Compound & Functional & Remark & Result \\
\hline
Ga deposited on a-Al$_{2}$O$_{3}$ & ML-r²SCAN & a learned potential made the glass; this method failed a lab check & metal gate effective work function 3.97 eV \\
CuZn (110) in contact with 4H-structured SiC (11−20) & ML-r2SCAN+rVV10 & this method failed a lab check & interfacial cleavage energy 2.30 J/m² \\